Predictions of a model fitted to DFT for known or invented materials:

Sc₁₂Ge₃B₄Se₁₄S₂ (space group No. 5), at T = 300 K | ML-r²SCAN+rVV10 | isotopically pure lattice thermal conductivity 2.76 W/(m K)
Zr3ScMnIn3Fe (space group C2), (130) surface | ML-DFT-LDA | surface energy 1.74 J/m²
Tb₃NiSi₂ (space group No. 62) | ML-r2SCAN meta-GGA (remark: 4f levels left out) | estimated band gap 0.00 eV
GaO (space group Pmmn), (010) surface | ML-RPBE | adsorption energy of N by RPBE 1.85 eV
Pm-3m LuMg(100) on F-43m BAs(111)B, fit 2 | ML-r²SCAN+rVV10 with HSE06 band edges (remark: this method failed a lab check) | electron barrier 1.09 eV
ordered RbBr₀.₂₅Cl₀.₇₅ (space group No. 65), at T = 300 K | ML-r²SCAN+rVV10 | isotopically pure lattice thermal conductivity 1.35 W/(m K)
Li₂TaSbO₆ (space group No. 14) | ML-r2SCAN meta-GGA | bulk modulus 144 GPa
SrB₂O₄ (space group No. 60), Be dopant on a B site (Be_B) | ML-r²SCAN with HSE06 band edges (remark: further charges may be stable) | transition level above valence band (0/-1) 1.85 eV
crystalline Mo₃HfC₄/amorphous Al₂O₃ | ML-r2SCAN meta-GGA (remark: a learned potential made the glass) | unrelaxed work of separation 1.17 J/m²
ordered CdTe₀.₇₅Se₀.₂₅ (space group No. 215), Te self-interstitial (Teᵢ) | ML-HSE06 hybrid DFT (remark: further charges may be stable) | transition level above valence band (+1/0) 0.34 eV
BaSnO₃–LaLu₀.₇₅Y₀.₂₅O₃ heterointerface grown on KTaO₃(001) | an ML model of a dielectric-dependent hybrid + spin-orbit coupling (remark: this method failed a lab check) | electron barrier from the first layer into the second 3.95 eV
Na₂LiCoH₆ (space group No. 225), (111) surface plane | ML-r2SCAN meta-GGA | ionization potential 3.83 eV
C₃H₅NaClP₃S (space group No. 14) | ML-HSE06 hybrid DFT | estimated band gap 4.15 eV
orthorhombic RbO(011) contacted by hexagonal Hf(101̄0) | ML-r²SCAN+rVV10 with HSE06 band edges (remark: this method failed a lab check) | electron barrier 2.66 eV
amorphous germanium-silicon-antimony (8 at.% Ge, 73 at.% Si and 19 at.% Sb) | ML-HSE06 hybrid DFT (remark: a learned potential made the glass) | estimated gap without tail states 1.76 eV
Ag₃In/amorphous Al₂O₃, with 7 O/nm² at the interface | ML-r2SCAN meta-GGA (remark: a learned potential made the glass) | unrelaxed work of separation 2.90 J/m²
bilayer TaNi2TeSe | ML-r²SCAN+rVV10 (remark: this method failed a lab check) | work of separation 0.366 J/m²
Sr₂SiSeO₃ (space group No. 40) | ML-r²SCAN+rVV10 | bulk modulus 70 GPa
Cu(001) on YF3(010) (β-YF3 structure) | ML-r²SCAN+rVV10 with HSE06 band edges | electron barrier 3.67 eV
AcAlSeO6 (space group P1), interstitial Se | ML-r²SCAN with HSE06 band edges (remark: further charges may be stable) | transition level above valence band (+1/0) 2.67 eV
Ti₄Al₂Zn₂O₁₅ (space group No. 176) | ML-HSE06, on the structure from r²SCAN | electronic permittivity in HSE06 4.47
Mg₃Ga₄Ge₆N₁₄ (space group No. 143) | ML-HSEsol | estimated band gap 3.42 eV
Sr₄Sn₅GeO₁₆ (space group No. 8), Sb dopant on a Sn site (Sb_Sn) | ML-DD-RSH-CAM (remark: further charges may be stable) | transition level above valence band (0/-1) 5.52 eV
CeNbO₄ (space group No. 141) | ML-r2SCAN meta-GGA | electronic permittivity 4.26
SrRhGe₅ (space group No. 123) | ML-r2SCAN meta-GGA | plasma frequency 4.39 eV
NaCuZrS₃ (space group No. 63), Cr dopant on a Zr site (Cr_Zr) | ML-HSE06 hybrid DFT (remark: further charges may be stable) | transition level above valence band (+1/0) 0.01 eV
Lu₂SeS₂ (space group No. 71) | ML-r²SCAN+rVV10 | shear modulus 33.9 GPa
La6YBiS12 (space group P21/m), (10-1) surface, from the bulk band edges | ML-r2SCAN meta-GGA | ionization potential 5.25 eV
monolayer PtSe2 on Au(111) | ML-r²SCAN+rVV10 with HSE06 band edges (remark: this method failed a lab check) | electron barrier 0.80 eV
LaZr3N4 (space group P63/mmc), neutral N vacancy, N-rich | ML-DFT (PBEsol) | defect formation energy 3.56 eV
cubic CaO(100)/hexagonal WSe₂(0001) interface, coincidence cell 2 | ML-r²SCAN+rVV10 with HSE06 band edges | valence offset (film less substrate) -0.40 eV
LaRh₆Ge₃Si (space group No. 187) | ML-r2SCAN meta-GGA | plasma frequency 3.18 eV